Approximate values from a learned model for materials that may not exist.

When As2Ca in P2_1/c is calculated with ML-HSE06 hybrid DFT, the estimated band gap is 0.82 eV.
When Al2H2Mg7N18W4Zr4 in P-3m1 is calculated with ML-HSE06 hybrid DFT, the estimated band gap is 0.25 eV.
We ran ML-HSE06 hybrid DFT on Ca5N5P in Pbcm and found that its estimated band gap is 2.66 eV.
We ran ML-GW (G0W0 from r2SCAN) on BaBiO3 in C2/m and found that its estimated band gap is 0.83 eV.